Estimated by a model fitted to DFT

{"formula": "MnPt(110) (P4/mmm) on a ScTe(101̄3) (P6₃/mmc) substrate", "xc": "ML-estimated r2SCAN+rVV10", "work of separation [J/m²]": 2.47}
{"formula": "P63/mmc Zr(0001) on I4/mcm Hf2Si(211)", "xc": "ML-estimated r2SCAN+rVV10", "work of separation [J/m²]": 3.76}
{"formula": "Ti₂O(0001) (P3̄m1) on a CuInSe₂(103) (I4̄2d) substrate", "xc": "ML-estimated r2SCAN+rVV10", "remark": "this method failed a lab check: work of separation", "work of separation [J/m²]": 2.98}
{"formula": "Hf₃Al₃C₅(0001) (P6₃/mmc) on a GeTe(110) (Fm3̄m) substrate", "xc": "ML-estimated r2SCAN+rVV10", "remark": "this method failed a lab check: work of separation", "work of separation [J/m²]": 1.9}
{"formula": "BaNb₇O₉(001) (P4/mmm) on a Ti₃InN(100) (Pm3̄m) substrate", "xc": "ML-estimated r2SCAN+rVV10", "work of separation [J/m²]": 3.29}
{"formula": "Pca21 Bi2MoO6(100) on C2/c CaAl4O7(100)", "xc": "ML-estimated r2SCAN+rVV10", "work of separation [J/m²]": 1.58}
{"formula": "Fm-3m Rh2P(110) on P4/nmm PaAs2(001)", "xc": "ML-estimated r2SCAN+rVV10", "work of separation [J/m²]": 2.16}
{"formula": "Pt(111) (Fm3̄m) on a Nb₄O₅(100) (P4₂/nmc) substrate", "xc": "ML-estimated r2SCAN+rVV10", "work of separation [J/m²]": 4.63}